# ML estimates for real and hypothetical materials (not first-principles results)

ML-r²SCAN+rVV10 run on C10H11MnO3 [P2_1/m, no. 11] finished: shear elastic modulus = 6.1 GPa
ML-r²SCAN with HSE06 band edges run on TiB2 in contact with InGaP2(110) (remark: this method failed a lab check) finished: n-type Schottky barrier = 0.74 eV
ML-r²SCAN+U run on Ca3DyV3CrO12 [P-1, no. 2], T = 300 K finished: lattice contribution to thermal conductivity in the isotopically pure limit = 5.0 W/(m·K)
ML-r2SCAN run on a-SiO2/a-HfO2 heterostructure with a ternary oxide interlayer of 75 cation% Li and 25 cation% B (remark: a learned potential made the glass; this method failed a lab check; the HfO2 is largely crystalline) finished: threshold voltage shift ΔV_th = -0.806 V
ML-r²SCAN+rVV10 run on AuVTe5 [Cmcm, no. 63] finished: plasma frequency ω_p = 2.82 eV
ML-r2SCAN run on YCu3O4 [Pm-3n, no. 223] finished: bulk modulus K = 175 GPa
ML-r²SCAN+rVV10 with HSE06 band edges run on tetragonal BaTiO3(100)/rhombohedral Al2O3(0001) junction finished: E_v(film) - E_v(substrate) = 0.67 eV
ML-r²SCAN on a learned potential's paths run on SrFe4O7 [C2/c, no. 15], Sr vacancy (V_Sr) diffusion, ion charge: 2, path: the easiest finished: E_mig = 2.71 eV
ML-r²SCAN+rVV10 with HSE06 band edges run on TiN(100)/single-layer WSe2 junction (remark: this method failed a lab check) finished: n-type Schottky barrier = 0.20 eV
ML-r2SCAN run on Nb3Te2B4 [Cmmm, no. 65] finished: estimated band gap E_g = 0.00 eV
ML-r²SCAN with HSE06 band edges run on β-NaFeO2-type cadmium germanium nitride, H at an interstitial site (H_i), at the defect's most favorable μ limit (remark: further charges may be stable) finished: E_form (E_F at midgap) = 0.41 eV
ML-r2SCAN run on CaCoSi2 [Cmcm, no. 63], (010) face finished: surface energy = 1.15 J m⁻²
ML-r²SCAN+rVV10 run on amorphous In61La24Ga8Ti7 oxide (remark: a learned potential made the glass) finished: Young's modulus = 96 GPa
ML-r²SCAN, from the Fermi surface run on BaAu [Cmmm, no. 65] finished: directionally averaged Drude plasma energy = 4.15 eV
ML-r2SCAN run on V2MgFe3 [R-3m] finished: E_f = 0.10 eV per atom
ML-r²SCAN+rVV10 with HSE06 band edges run on PtTe2/single-layer BiOBr junction (remark: this method failed a lab check) finished: n-type Schottky barrier = -0.28 eV
ML-r2SCAN run on AlSn2P4O14F3 [P1, no. 1] finished: conduction-band effective mass = 0.67 m₀
ML-r²SCAN with HSE06 band edges run on LiZn(CO3)(OH) [Pmn2_1, no. 31], Ce dopant on a Li site (Ce_Li), at the defect's most favorable μ limit (remark: further charges may be stable) finished: E_form (E_F at midgap) = 3.16 eV
ML-r2SCAN run on YWN3 [R3c, no. 161], (11-20) face finished: surface energy = 1.53 J m⁻²
ML-r2SCAN run on Co2CuSn [P321] finished: orientation-averaged linear expansion coefficient α(300 K) = 15.9 ×10⁻⁶ K⁻¹
ML-r²SCAN+rVV10 with HSE06 band edges run on In(101) in contact with orthorhombic perovskite-type YAlO3(001) finished: n-type Schottky barrier = 3.24 eV
ML-HSE06 run on Ba2Ge [Pnma, no. 62], (101) face, from the bulk band edges finished: valence band maximum below the vacuum level = 2.33 eV
ML-r2SCAN run on PdPtAu4 [Amm2, no. 38] finished: E_f = -0.01 eV per atom
ML-PBEsol run on Ca3PoO6 [P21/m] finished: bulk modulus K = 107 GPa
an ML model of a dielectric-dependent hybrid + SOC run on BaTi0.75Zr0.25O3/SrHf0.25Zr0.75O3 interface (substrate: Ba0.5Sr0.5TiO3(001)) (remark: this method failed a lab check) finished: E_v(first layer) - E_v(second layer) = 0.57 eV
ML-r2SCAN run on a-In0.52Te0.28Si0.2O1.74 (remark: a learned potential made the glass) finished: static relative permittivity = 13.5
ML-r2SCAN run on Y3SrPt12 [Pnma, no. 62] finished: E_f = -0.96 eV per atom
ML-r²SCANh run on lanthanum aluminate [Pm-3m, no. 221] (remark: without LO-TO splitting) finished: highest phonon wavenumber at q = 0 (without LO–TO splitting) = 666 cm-1
ML-DD-RSH-CAM run on FrRb2Ga9 [I-4m2, no. 119], Ga interstitial (Ga_i) (remark: further charges may be stable) finished: transition level ε(0/-) measured from the VBM = 0.47 eV
ML-r2SCAN run on NaGa3S5 [Pbam] finished: m_h = 2.15 m₀
ML-HSE06 + SOC run on GaAs0.5Sb0.5/In0.375Al0.25Ga0.375P on InP(001) (remark: this method failed a lab check) finished: E_v(first layer) - E_v(second layer) = 0.72 eV
ML-r2SCAN run on Zn2In2O5 [R3m, no. 160] finished: m_h = 2.77 m₀